the tetragonal Sr2Nb5O9 (001)/tetragonal HfH2 (101) interface was studied in ML-r²SCAN+rVV10 (remark: this method failed a lab check), where its work of separation equals 1.6 J m-2.